CuGaSe2 (101) with a Ta2GaC (0001) overlayer; ML-r²SCAN+rVV10 with HSE06 band edges (remark: this method failed a lab check); Schottky barrier Φn 0.5 eV
hexagonal BN (0001) with a V (100) overlayer; ML-r²SCAN+rVV10 with HSE06 band edges (remark: this method failed a lab check); Schottky barrier Φn 1.9 eV
Cs2PtCl6 (100) with an YGe (010) overlayer, lattice match 2; ML-r²SCAN+rVV10 with HSE06 band edges (remark: this method failed a lab check); Schottky barrier Φn 0.9 eV
Im-3m V(100) on P-1 Mg2V2O7(001); ML-r²SCAN+rVV10 with HSE06 band edges (remark: this method failed a lab check); Schottky barrier Φn 0.5 eV
Ag2SO4 (001) with a Pd5B2 (201) overlayer; ML-r²SCAN+rVV10 with HSE06 band edges (remark: this method failed a lab check); Schottky barrier Φn 1.5 eV
Fm-3m Au(110) on R3c BaB2O4(11-20); ML-r²SCAN+rVV10 with HSE06 band edges (remark: this method failed a lab check); Schottky barrier Φn 3.5 eV
AgGaTe2 (110) with a TbAs (100) overlayer; ML-r²SCAN+rVV10 with HSE06 band edges (remark: this method failed a lab check; 4f levels left out); Schottky barrier Φn 0.6 eV
P-31c Ti3O(10-10) on R-3m Th3N4(0001); ML-r²SCAN+rVV10 with HSE06 band edges (remark: this method failed a lab check); Schottky barrier Φn 0.4 eV
ScNiBi (110) with a ZrB12 (100) overlayer; ML-r²SCAN+rVV10 with HSE06 band edges (remark: this method failed a lab check); Schottky barrier Φn 0.3 eV
P213 PtAl(110) on Fm-3m LiF(100); ML-r²SCAN+rVV10 with HSE06 band edges (remark: this method failed a lab check); Schottky barrier Φn 4.9 eV
Pm-3m SrTl(100) on I4/mmm Sr4P2O(001); ML-r²SCAN+rVV10 with HSE06 band edges (remark: this method failed a lab check); Schottky barrier Φn 0.6 eV
CuRhO2 (10-14) with a NbP (101) overlayer; ML-r²SCAN+rVV10 with HSE06 band edges (remark: this method failed a lab check); Schottky barrier Φn 1.2 eV
RbHgF3 (100) with a LaZn (100) overlayer; ML-r²SCAN+rVV10 with HSE06 band edges (remark: this method failed a lab check); Schottky barrier Φn -0.4 eV
InP (110) with a 1T'-MoTe2 (001) overlayer; ML-r²SCAN+rVV10 with HSE06 band edges (remark: this method failed a lab check); Schottky barrier Φn 0.6 eV
PbS (111) with an Ag (100) overlayer, lattice match 2; ML-r²SCAN+rVV10 with HSE06 band edges (remark: this method failed a lab check); Schottky barrier Φn 0.1 eV
AgGaS2 (103) with a ZrRh3 (100) overlayer; ML-r²SCAN+rVV10 with HSE06 band edges (remark: this method failed a lab check); Schottky barrier Φn 0.9 eV
LaCuOSe (102) with a WC (11-20) overlayer; ML-r²SCAN+rVV10 with HSE06 band edges (remark: this method failed a lab check); Schottky barrier Φn 1.5 eV
Bi2Te3 (0001) with a TaB2 (10-11) overlayer; ML-r²SCAN+rVV10 with HSE06 band edges (remark: this method failed a lab check); Schottky barrier Φn -0.8 eV
cubic LaAlO3 (110) with a NdPt2 (111) overlayer, lattice match 3; ML-r²SCAN+rVV10 with HSE06 band edges (remark: this method failed a lab check; 4f levels left out); Schottky barrier Φn 1.0 eV
4H SiC (10-10) with a PrPt2 (110) overlayer; ML-r²SCAN+rVV10 with HSE06 band edges (remark: this method failed a lab check; 4f levels left out); Schottky barrier Φn 1.8 eV
Pnma TiSi(110) on Fm-3m CaS(100), fit 2; ML-r²SCAN+rVV10 with HSE06 band edges (remark: this method failed a lab check); Schottky barrier Φn 1.1 eV
VO (111) [Cmce] with a ZrIr3 (110) overlayer; ML-r²SCAN+rVV10 with HSE06 band edges (remark: this method failed a lab check); Schottky barrier Φn 2.2 eV
Im-3m Fe(110) on P63mc BeO(10-10); ML-r²SCAN+rVV10 with HSE06 band edges (remark: this method failed a lab check); Schottky barrier Φn 4.9 eV
PbS (100) with a HfB12 (110) overlayer; ML-r²SCAN+rVV10 with HSE06 band edges (remark: this method failed a lab check); Schottky barrier Φn -0.2 eV